* SrSm₂Se₄O₁₆ (C2/c, no. 15): ML-HSE06 energy of formation -1.6 eV/atom
* VW₂P₄ (Immm, no. 71): ML-r²SCAN energy of formation -0.5 eV/atom
* Ca₂GePdSe₂S₃ (C2/m, no. 12): ML-r²SCAN+rVV10 energy of formation -1.2 eV/atom
* CuInAl₄S₈ (F4̄3m, no. 216): ML-r²SCAN energy of formation -1.1 eV/atom
* Y₂Ag₃Pt₂ (Cmmm, no. 65): ML-r²SCAN energy of formation -0.7 eV/atom
* CaYAlSiO6 (F-43m): ML-r²SCAN energy of formation -3.4 eV/atom
* RbFe₄Bi₂NO₁₂ (P3₁, no. 144): ML-r²SCAN+rVV10 energy of formation -1.4 eV/atom
* Zr₄Ti₂SiBi₂P₂ (I4/mcm, no. 140): ML-r²SCAN energy of formation -1.0 eV/atom